Neural-network predictions for real and hypothetical materials:

an ML model of a dielectric-dependent hybrid + SOC run on LaScO₃–BaHf₀.₅Sn₀.₅O₃ heterointerface on a (001) Ba₀.₅Pb₀.₅Hf₀.₅Ti₀.₅O₃ substrate (remark: this method failed a lab check) finished: valence band lineup (LaScO₃ measured from BaHf₀.₅Sn₀.₅O₃) = 0.57 eV
ML-DFT-r2SCAN run on YAlNiPd [Pnma], (101) surface finished: O adsorption energy (r2SCAN) = -2.36 eV
ML-r2SCAN+rVV10 run on KNaSrBr₄ (potassium sodium strontium bromide) [Imma] finished: electron band mass = 0.40 m₀
ML-DFT-r2SCAN run on Sc4PdZn2Al [R-3m], (02-21) surface finished: surface formation energy = 1.53 J/m^2
ML-DFT-r2SCAN run on SrCa2LaNi [R3], neutral La vacancy, La-rich finished: ΔE_f = 1.58 eV
ML-DFT-r2SCAN run on La2AlTiGeAs3 [P21/m] finished: G = 41.8 GPa
ML-r2SCAN with hybrid band edges run on SiGe/PrO₁.₂₉N₀.₁₄ interface (remark: a learned potential made the glass; this method failed a lab check; 4f levels left out) finished: conduction band lineup (Pr₁O₁.₂₉N₀.₁₄ measured from SiGe) = 1.58 eV
ML-r2SCAN+rVV10 with HSE06 band edges run on P4/nmm BiOCl(001) on P3121 Te(10-10) finished: valence band lineup (BiOCl measured from Te) = -3.45 eV
ML-r2SCAN+rVV10 run on monolayer GeS on MoSi2(110) finished: unrelaxed work of separation W_sep = 1.44 J/m^2
ML-RPBE run on ordered Sc₃In₁.₅Al₀.₅ [I-43d], (100) face finished: ΔE_H (RPBE) = -0.94 eV
ML-r2SCAN+U+rVV10 run on Cu1 Ge1 Mn1 O4 [Pnma], (201) face finished: ionization energy = 5.78 eV
ML-r2SCAN+rVV10 run on monolayer phosphorene on RhTe2 finished: unrelaxed work of separation W_sep = 0.34 J/m^2
ML-r2SCAN+rVV10 run on non-crystalline Hf₀.₈₅Lu₀.₁₅O₁.₂₈N₀.₄₃ (remark: a learned potential made the glass) finished: formation energy per atom = -3.21 eV per atom
ML-r2SCAN+rVV10 with HSE06 band edges run on tetragonal Zr₉S₂(001) on a tetragonal CuGaS₂(101) substrate (remark: this method failed a lab check) finished: n-type barrier height = 0.97 eV
ML-DFT-r2SCAN run on Ca8CuGa2 [Imma] finished: estimated band gap = 0.00 eV
ML-DFT-r2SCAN run on Y₃PtAl₅ intermetallic [P-62m] finished: G = 68 GPa
ML-RPBE run on TaPtTe₅ (tantalum platinum telluride) [Cmmm], (110) face finished: RPBE-calculated adsorption energy E_ads for CO = -0.20 eV
ML-DFT-r2SCAN run on Al12 Ge1 Mg6 [R-3] finished: G = 24.5 GPa
ML-DFT-r2SCAN run on Fr2 O10 Si3 Y2 [P3] finished: static dielectric constant κ = 9.8
ML-r2SCAN+rVV10 run on Y₂Mo₃N₆ (yttrium molybdenum nitride) [P6₃/mcm], (11-22) face finished: ionization energy = 3.57 eV
ML-DFT-r2SCAN run on Ba5V3As5Se15O2 [Cc] (remark: without LO-TO splitting) finished: highest-frequency Γ mode without LO–TO splitting = 604 cm⁻¹
ML-DFT-r2SCAN run on Mn₂Ni₉Ge (manganese nickel germanide) [P4/mmm] finished: plasma energy ħω_p = 4.55 eV
ML-DFT-r2SCAN run on Ti3Ge [Pm-3n], (111) surface finished: surface formation energy = 1.90 J/m^2
ML-r2SCAN+rVV10 with HSE06 band edges run on cubic ZnS(100)/cubic Cs₂SnCl₆(110) interface finished: valence band lineup (ZnS measured from Cs₂SnCl₆) = 2.64 eV